Surrogate-model predictions for materials that may not exist (not calculations)

PbTe(110)/SrTiO3(110) junction by ML-r²SCAN+rVV10 -> dipole-induced potential shift at the interface 0.2 eV
MgI2(0001)/BiO2(111) junction by ML-r²SCAN+rVV10 -> dipole-induced potential shift at the interface -0.5 eV
Fm-3m LaH2(110) on Immm K2PtS2(001) by ML-r²SCAN+rVV10 -> dipole-induced potential shift at the interface 1.3 eV
Fm-3m SrO(100) on F-43m ZnTe(111)A, fit 3 by ML-r²SCAN+rVV10 -> dipole-induced potential shift at the interface -2.3 eV
RuO2(100)/Bi2Te2S(0001) junction by ML-r²SCAN+rVV10 -> dipole-induced potential shift at the interface 0.7 eV
BaZnF4(010)/CoF2(100) junction by ML-r²SCAN+rVV10 -> dipole-induced potential shift at the interface -0.9 eV
HfSi(110)/BaNb2O6(010) junction by ML-r²SCAN+rVV10 -> dipole-induced potential shift at the interface 0.3 eV
K(110)/Bi2TeO5(100) junction, fit 2 by ML-r²SCAN+rVV10 -> dipole-induced potential shift at the interface -0.8 eV
TaAs(001)/Hf2N2S(0001) junction by ML-r²SCAN+rVV10 -> dipole-induced potential shift at the interface 0.1 eV
BaBr2(100)/hexagonal BN(0001) junction by ML-r²SCAN+rVV10 -> dipole-induced potential shift at the interface 0.2 eV
RbNdSe2(10-14)/Sr3GeO(010) junction, fit 2 by ML-r²SCAN+rVV10 -> dipole-induced potential shift at the interface 0.4 eV
Nb2GaC(0001)/La2Sn2O7(100) junction by ML-r²SCAN+rVV10 -> dipole-induced potential shift at the interface 1.9 eV